amorphous Ni36Hf33B31 oxide | ML-r2SCAN+rVV10 (remark: a learned potential made the glass) | gravimetric density 6.3 g/cc
amorphous TeO2-HfO2 (42 mol% HfO2, balance TeO2) | ML-r2SCAN+rVV10 (remark: a learned potential made the glass) | gravimetric density 6.7 g/cc
amorphous Co57Nb18P15Ca10 | ML-r2SCAN (remark: a learned potential made the glass) | gravimetric density 7.0 g/cc
amorphous Zr48Te33Se19 | ML-r2SCAN+rVV10 (remark: a learned potential made the glass) | gravimetric density 6.1 g/cc
amorphous Cu46Si36Al18 oxide | ML-r2SCAN+rVV10 (remark: a learned potential made the glass) | gravimetric density 3.6 g/cc
amorphous Sc36As35S18Te11 | ML-r2SCAN+rVV10 (remark: a learned potential made the glass) | gravimetric density 4.4 g/cc
amorphous HfO2-La2O3-Nb2O5 (22.4 mol% La2O3 and 17.5 mol% Nb2O5, balance HfO2) | ML-r2SCAN+rVV10 (remark: a learned potential made the glass) | gravimetric density 7.1 g/cc
amorphous GeO0.74N0.84 | ML-r2SCAN+rVV10 (remark: a learned potential made the glass) | gravimetric density 4.6 g/cc
amorphous In2O3/WO3-doped SnO2 (16.3 mol% In2O3 and 7 mol% WO3) | ML-r2SCAN+rVV10 (remark: a learned potential made the glass) | gravimetric density 6.7 g/cc
amorphous Zr69Si18Ta13 oxide | ML-r2SCAN+rVV10 (remark: a learned potential made the glass) | gravimetric density 5.3 g/cc
amorphous As50Se18Si16Te16 | ML-r2SCAN+rVV10 (remark: a learned potential made the glass) | gravimetric density 4.4 g/cc
amorphous Hf0.67Y0.33O0.9N0.62 | ML-r2SCAN+rVV10 (remark: a learned potential made the glass) | gravimetric density 8.3 g/cc
amorphous Si73Ge12Te9P6 | ML-r2SCAN+rVV10 (remark: a learned potential made the glass) | gravimetric density 3.7 g/cc
amorphous SnO2-BaO-GeO2-PbO (29 mol% BaO, 17 mol% GeO2 and 17 mol% PbO, balance SnO2) | ML-r2SCAN+rVV10 (remark: a learned potential made the glass) | gravimetric density 6.0 g/cc
amorphous Si75Y11Fe10B4 | ML-r2SCAN (remark: a learned potential made the glass) | gravimetric density 4.2 g/cc
amorphous As5Ge6Sb5Se84 | ML-r2SCAN+rVV10 (remark: a learned potential made the glass) | gravimetric density 4.4 g/cc
amorphous Lu46Ta31Zr23 oxide | ML-r2SCAN+rVV10 (remark: a learned potential made the glass) | gravimetric density 8.1 g/cc
amorphous Ir78Zr16Al6 | ML-r2SCAN (remark: a learned potential made the glass) | gravimetric density 14.9 g/cc
amorphous Fe68Na16Co10W6 | ML-r2SCAN (remark: a learned potential made the glass) | gravimetric density 6.8 g/cc
amorphous Si0.57Ba0.43O1.08N0.32 | ML-r2SCAN+rVV10 (remark: a learned potential made the glass) | gravimetric density 4.2 g/cc
amorphous In2O3-Ga2O3-ZrO2 (30.7 mol% In2O3 and 26.8 mol% Ga2O3, balance ZrO2) | ML-r2SCAN+rVV10 (remark: a learned potential made the glass) | gravimetric density 5.9 g/cc
amorphous Te48Ge33Se19 | ML-r2SCAN+rVV10 (remark: a learned potential made the glass) | gravimetric density 5.1 g/cc
amorphous La2O3-TiO2-WO3 (31.6 mol% La2O3 and 23.7 mol% WO3, balance TiO2) | ML-r2SCAN+rVV10 (remark: a learned potential made the glass) | gravimetric density 5.8 g/cc
amorphous Si69P19Ca12 oxide | ML-r2SCAN+rVV10 (remark: a learned potential made the glass) | gravimetric density 2.4 g/cc
amorphous ZnO-Al2O3-HfO2 (22 mol% Al2O3 and 14.6 mol% HfO2, balance ZnO) | ML-r2SCAN+rVV10 (remark: a learned potential made the glass) | gravimetric density 5.3 g/cc
amorphous Co74Fe18B8 | ML-r2SCAN (remark: a learned potential made the glass) | gravimetric density 8.5 g/cc
amorphous Hf56Co17Ta16Nb11 | ML-r2SCAN (remark: a learned potential made the glass) | gravimetric density 13.3 g/cc
amorphous Se48Ag28Ga24 | ML-r2SCAN+rVV10 (remark: a learned potential made the glass) | gravimetric density 6.0 g/cc
amorphous Mg83Zr17 oxide | ML-r2SCAN+rVV10 (remark: a learned potential made the glass) | gravimetric density 3.5 g/cc
amorphous Se85W15 | ML-r2SCAN+rVV10 (remark: a learned potential made the glass) | gravimetric density 4.9 g/cc
amorphous Zr35P34Fe25Co6 | ML-r2SCAN (remark: a learned potential made the glass) | gravimetric density 6.3 g/cc
amorphous Te36Se30Ge25Ga9 | ML-r2SCAN+rVV10 (remark: a learned potential made the glass) | gravimetric density 5.0 g/cc